Machine-learning estimates, not calculations

Formula & Symmetry & System & Theory & Remark & Result \\
\hline
4H-SiC & P63mc & Co on C's site next to Si on C's site & surrogate HSE06 & shallow levels aren't counted & (+2/+3) defect level below the bottom of the conduction band 2.8 eV \\
monoclinic HfO2 & - & pair made of an interstitial copper atom and an arsenic-on-hafnium substitution & surrogate HSE06 & shallow levels aren't counted & (-2/0) defect level below the bottom of the conduction band 1.21 eV \\